ML estimates for known or invented materials (not calculations)

We ran ML-r2SCAN+rVV10 with HSE06 band edges on monolayer SnSe on Cu3Au(111) (remark: this method failed a lab check) and found that its barrier height Φ_Bn is 0.81 eV.